To the reader: each result here is what a machine-learned model estimates the named functional would give, not a calculation or measurement. Some random noise has been added.

If estimated HSE06 is used for the nearest-neighbour configuration of C at an interstitial site and substitutional Zr on the Si site in SiGe, ordered as zinc blende (the real alloy is random), the resulting binding energy (separated minus paired, all defects neutral) is about 1.7 eV.
This section concerns a dopant-vacancy complex of composition Sb3SeV in silicon, whose total association energy (energy released when the vacancy and all dopants come together, all species neutral) in estimated HSE06 is about 7.4 eV.
Note on interstitial Sc and Pt on the Si sublattice on neighbouring sites in SiGe, ordered as zinc blende (the real alloy is random): binding energy (energy released when two neutral defects form a neutral pair) with estimated HSE06 is 2.0 eV.
What does estimated HSE06 give for the pair binding energy of a pair of adjacent defects in SiGe comprising an interstitial H atom and one Ag atom in place of a host Ge atom (remark: all defects neutral)? 1.9 eV.
As for an extra Al atom between lattice sites held at the N4V complex in Si (Fd-3m) (remark: all defects neutral), the interstitial trapping energy with estimated HSE06 comes out at 1.50 eV.
Using estimated HSE06, we find that the pair binding energy (neutral charge states, negative if unbound) for one C atom in place of a host Si atom directly beside one Fe atom in place of a host Si atom in silicon is about 0.8 eV.
Going by estimated HSE06, the vacancy-dopant cluster binding energy (amount by which the neutral cluster lies below all its isolated neutral parts) for a single SiSnV defect in germanium should be about 1.26 eV.
The incremental interstitial binding energy obtained with estimated HSE06 for Si containing an interstitial Zr atom attached to the Bi2V cluster (remark: all defects neutral) is 2.3 eV.
For interstitial Ni in the first coordination shell of the Te_Ge substitutional defect in Ge (Fd-3m), the pair stabilization energy (energy saved by combining two neutral defects into a neutral complex) expected from estimated HSE06 is about 0.7 eV.
At the estimated HSE06 level, the defect-pair binding energy for the Pd_i defect in the first coordination shell of Pt on the Si sublattice in silicon (remark: all defects neutral) is 1.2 eV.
The estimated HSE06 value of the association energy (energy released on pairing, with all species neutral) for a pair of adjacent defects in SiGe, ordered as zinc blende (the real alloy is random) comprising an interstitial Ni atom and the Be_Si substitutional defect is 1.46 eV.
At the estimated HSE06 level, the neutral-state binding energy for the B_Ge substitutional defect with the Ru_i defect as its nearest neighbour in germanium is about 1.35 eV.
Estimated HSE06 predicts the neutral-interstitial binding energy for one Cr atom in an interstitial position attached to a vacancy whose nearest neighbours include two Be in germanium to be 2.21 eV.
Note on a single NTeV defect in germanium: cluster binding energy (isolated neutral vacancy and dopants minus the neutral cluster) with estimated HSE06 is 4.1 eV.
With the estimated HSE06 functional, the pair stabilization energy (energy saved by combining two neutral defects into a neutral complex) for substitutional Ca immediately neighbouring interstitial Al in silicon works out to about 3.2 eV.
The entry for an extra O atom between lattice sites bound to a vacancy decorated with three B on adjacent substitutional sites in Ge records the estimated HSE06 attachment energy (one extra neutral interstitial joining a neutral cluster, positive if bound) as 2.7 eV.
Q: What is the estimated HSE06 association energy (energy released on pairing, with all species neutral) for the nearest-neighbour pair of the Bi_Si substitutional defect and the Ta_i defect in SiGe, ordered as zinc blende (the real alloy is random)? A: 0.1 eV.
